Throughout this document, values are a machine-learned model's estimates of what the named functional would produce, not calculations or measurements. Some random noise has been added.

The interface segregation energy obtained with ML-r2SCAN meta-GGA for K on Si(111) with C occupying one Si site at the interface (remark: an idealized interface) is about -0.3 eV.
Applied to an interstitial Ag atom at the buried interface of Y5Si3-covered Ge(001) (remark: an idealized interface), ML-r2SCAN meta-GGA gives the segregation energy (dopant energy at the best interface site minus that inside the semiconductor) as -3.5 eV.
For reference, the ML-r2SCAN meta-GGA segregation energy (minimum dopant energy over interface sites minus its energy within the semiconductor) for interstitial Sc at an interface site in the amorphous Lu0.8Ti0.2O1.6/Si(001) stack (remark: an idealized interface; a learned potential made the glass) is -2.3 eV.
The segregation energy (energy change on moving the dopant from inside the semiconductor to its most stable interface site) that ML-r2SCAN meta-GGA assigns to B at a site normally held by Si at the plane of contact between Ti3Cu4 (relaxed from COD 1525233) and Si(001) (remark: an idealized interface) is about -1.2 eV.
Q: What is the ML-r2SCAN meta-GGA segregation energy (negative when the best interface site is more stable than a site inside the semiconductor) for an interstitial Mn atom at the interface that Si(110) forms with Zr5Ge3 (remark: an idealized interface)? A: -1.89 eV.
Using ML-r2SCAN meta-GGA, we find that the interfacial segregation energy for substitutional Sn on the Si site at the interface of Si(110) with an overlayer of PtGe2 (CaCl2 type) (remark: an idealized interface) is -0.8 eV.
ML-r2SCAN meta-GGA interface segregation energy for the Sn/Si(001) interface with an interstitial Pd atom (remark: an idealized interface): about -1.30 eV.
For a single Te atom replacing Si at the interface between Sc and SiGe(110) (remark: an idealized interface), the ML-r2SCAN meta-GGA segregation energy is -3.17 eV.
System: the Mn interstitial at the junction of Zr5Ge3 and SiGe(110) (remark: an idealized interface); functional: ML-r2SCAN meta-GGA; segregation energy (negative when the best interface site is more stable than a site inside the semiconductor): -1.8 eV.
The interface segregation energy (referenced to the dopant inside the semiconductor, negative if the best interface site attracts it) obtained with ML-r2SCAN meta-GGA for an interstitial Zn atom in the interfacial region of Ti/Si(110) (remark: an idealized interface) is -2.8 eV.
